C$_{16}$H$_{18}$Se$_2$ (P$\bar{1}$) by ML-r2SCAN+rVV10 -> hole mass 4 m₀
KSbP$_2$S$_6$ (P2$_1$) by ML-r2SCAN+rVV10 -> hole mass 2.4 m₀